an ML model of a dielectric-dependent hybrid+SOC gives SrSnO3/YGaO3 on SrTiO3(001) (remark: this method failed a lab check) an electron barrier from the first layer into the second of 1.9 eV.
ML-r²SCAN+rVV10 predicts that Mg15Hg2Te12S5 (space group P3) has a predicted band gap of 1.7 eV.
ML-DFT-r2SCAN predicts that trigonal Sc2AuNi3 (space group P-3m1) has a plasma frequency of 4.0 eV.
ML-r²SCAN with HSE06 band edges predicts that the AuGa2/Ge(001) contact (remark: this method failed a lab check) has an electron barrier of 0.7 eV.
ML-r²SCAN with HSE06's shift gives amorphous Al0.41Ta0.38Hf0.15Si0.06Ox (remark: a learned potential made the glass; this method failed a lab check) a predicted Tauc gap of 5.0 eV.
ML-DFT-r2SCAN predicts that hexagonal RbBeInBiF9 (space group P-62m) (at 300 K) has an isotopically pure lattice thermal conductivity of 0.9 W/(m K).
ML-r²SCAN+rVV10 gives Fr2PdP2 (space group Cc) a shear modulus of 9 GPa.
ML-HSE06+SOC gives In0.875Ga0.125As0.3125P0.6875/In0.5Al0.5As0.9375Sb0.0625 on InP(001) (remark: this method failed a lab check) an electron barrier from the first layer into the second of 0.3 eV.
ML-HSE06+SOC gives In0.25Al0.75As0.6875Sb0.3125/AlAs on In0.125Ga0.875As(001) (remark: this method failed a lab check) a hole barrier from the first layer into the second of 0.8 eV.
ML-r²SCAN+U predicts that Li3Mn2O5 (space group P-1) has a shear modulus of 75 GPa.
ML-DFT-r2SCAN predicts that monoclinic CaSn2S3 (space group P21/m) has a hole mass of 0.4 m_e.
ML-r²SCAN+rVV10 with HSE06 band edges predicts that Ta(110) on top of LiYF4(112) (scheelite structure) has an electron barrier of 3.6 eV.
ML-r²SCAN+rVV10 predicts that tetragonal EuOCl (space group P4/nmm) has an electron effective mass of 8 m_e.
an ML model of a learned potential predicts that amorphous Ge–Si–As–Se–S (8 at.% Ge, 21 at.% Si, 20 at.% As, 28 at.% Se and 23 at.% S) has a density of 3.1 g/cm³.
ML-DFT-r2SCAN gives tetragonal BaNiN (space group P4/mmm) a plasma frequency of 4.2 eV.
ML-HSE06+SOC predicts that the interface of In0.5Al0.375Ga0.125P with AlP0.3125As0.6875, coherently strained to (001)-oriented GaAs (remark: this method failed a lab check) has a hole barrier from the first layer into the second of 0.0 eV.
ML-DFT-r2SCAN gives triclinic Mg3In2Ga2 (space group P-1) a shear modulus of 16 GPa.
ML-r²SCAN+rVV10 gives amorphous Zn44Sn29Ga27 oxide (remark: a learned potential made the glass) a density of 5.9 g/cm³.
ML-r²SCAN, quasi-harmonic to first order predicts that tetragonal MgMnIr4Pd2 (space group I-4) has a mean linear thermal expansion at 300 K by r2SCAN of 9 10⁻⁶/K.
ML-DFT-r2SCAN gives monoclinic BaSr17 (space group C2/m) a formation energy of 0.0 eV/atom.
ML-DFT-r2SCAN predicts that rhombohedral ordered Zn2Ti1.5Hf1.5O8 (space group R32) has a bulk modulus of 177 GPa.
ML-DFT-r2SCAN gives monoclinic Pd3SnSb (space group Cm) a predicted band gap of 0.0 eV.
ML-DFT-r2SCAN gives tetragonal Ag5Sn3 (space group P4/mmm) a plasma frequency of 6.9 eV.
ML-DFT-r2SCAN predicts that amorphous Hf0.45Nb0.28Zr0.2Si0.07Ox (remark: a learned potential made the glass) has a static dielectric constant of 19.